Within ML-r²SCAN shifted to the HSE06 gap, Sr3Co2Si4O14 in C2/c is found to have an ideal solar cell efficiency η (thickness L = 0.5 μm, direct absorption) of 2.3 %.
Cu5AgF12 in No. 2 was studied in ML-r²SCAN+U, where its mean atomic volume equals 11.9 Å^3/atom.
Within ML-r2SCAN, LiTi3N in No. 63 is found to have a ρ·λ of 17.3 ×10⁻¹⁶ Ω m².
Within ML-r2SCAN, Ir4CoCa6 in No. 20 is found to have a plasmonic quality factor −ε_1/ε_2 at 633 nm of 0.05.